Predictions of a model fitted to DFT for real and hypothetical materials (not first-principles results)

According to ML-r²SCAN, the crystalline NbAuC$_{2}$–HfO$_{2}$ interface, with 2 O/nm² at the interface (remark: a learned potential made the glass; this method failed a lab check) has an effective work function of 4.39 eV.
According to ML-r²SCAN, monoclinic intermetallic CeMgZnSn$_{2}$ [Pc] has a plasma frequency of 1.96 eV.
According to ML-r2SCAN with HSE06's shift, amorphous boron aluminum oxynitride (B$_{0.66}$Al$_{0.34}$O$_{1.018}$N$_{0.321}$) (remark: a learned potential made the glass; this method failed a lab check) has a predicted Tauc gap of 5.53 eV.
According to ML-HSE, the Li$_\text{Zn}$ defect in tetragonal LaZnAsO [P4/nmm] (remark: further charges may be stable) has a transition level above valence band (+1/0) of 0.01 eV.
At the ML-r²SCAN level, the (0001) facet of rhombohedral aluminum indium oxide (Al$_{7}$InO$_{12}$) [R$\bar{3}$] shows an ionization energy of 6.37 eV.
At the ML-r2SCAN+rVV10 with HSE06 band edges level, Se on Mg's site in BaMg7Se2S6 [P21/c] (remark: further charges may be stable) shows a transition level above valence band (+1/0) of 0.85 eV.
According to ML-r2SCAN+rVV10, amorphous Ge20Sb9Se71 (remark: a learned potential made the glass) has a Young's modulus of 14.6 GPa.
According to ML-r²SCAN, the largely disordered Tl$_{3}$V–Al$_{2}$O$_{3}$ interface, with 7 O/nm² at the interface (remark: a learned potential made the glass; this method failed a lab check) has an effective work function of 4.80 eV.
According to an ML model of the study of adsorption in HSE06 (starting from r2SCAN's structures), the tetragonal intermetallic HfZr$_{2}$Pd$_{9}$ (113) surface [P4/mmm] has an adsorption energy of NH by HSE06 of -0.47 eV.
According to ML-r2SCAN+rVV10, ScAsNClO10 [C2] has a mean electron mass of 7.6 m_e.
According to ML-r²SCAN, Ca2Au5Al3 [Ibam] has a plasma frequency of 4.01 eV.
At the ML-r²SCAN level, the trigonal intermetallic Sc$_{2}$Pd$_{5}$Bi$_{3}$ (0001) surface [P3m1] shows an adsorption energy of O by r2SCAN of 0.50 eV.
At the ML-r²SCAN level, the crystalline W$_{3}$TaN$_{4}$–Al$_{2}$O$_{3}$ interface, with 4.5 O/nm² at the interface (remark: a learned potential made the glass; this method failed a lab check) shows an effective work function of 5.00 eV.
According to ML-r²SCAN, Lu2AlGaO6 [Pnma] (remark: without LO-TO splitting) has a top optical phonon of 728 cm-1.
At the ML-r2SCAN+rVV10 level, amorphous Al$_{0.91}$Ge$_{0.09}$O$_{x}$ (remark: a learned potential made the glass) shows a Young's modulus of 159 GPa.
At the ML-HSE level, the (110) surface of Ba6ZrO8 [Fm-3m] (from the bulk band edges) shows an ionization energy of 3.54 eV.